compound; symmetry; system; functional; remark; result
orthorhombic In2AlN3; Imm2, orthorhombic; N(In), in the growth that favours it most; ML-r2SCAN with HSE06 band edges; further charges may be stable; formation energy with Fermi level in mid gap 5.51 eV
trigonal YAuSe2; P3m1, trigonal; -; ML-HSE06; -; estimated band gap 1.42 eV
Fe2CuGe2 on O-terminated diamond(001); -; -; ML-r2SCAN with HSE06 band edges; this method failed a lab check; electron barrier 3.23 eV
scandium antimonide/indium phosphide (001); -; -; ML-r2SCAN with HSE06 band edges; this method failed a lab check; electron barrier 0.22 eV
tetragonal Mg30ZnCoO32; P4/mmm, tetragonal; -; ML-r2SCAN+U; -; estimated band gap 3.60 eV
W(110) on Mo-ended MoC(0001) (tungsten carbide structure); -; -; ML-r2SCAN+rVV10; this method failed a lab check; work of separation 5.83 J/m²
BaBi2O6; P-31m; Ir on Bi's site; ML-r2SCAN with HSE06 band edges; further charges may be stable; transition level above valence band (+1/0) 1.94 eV
triclinic Na2Cu3(SeO3)4(01-1); P-1, triclinic; from the bulk band edges; ML-HSE06; -; ionization energy 7.09 eV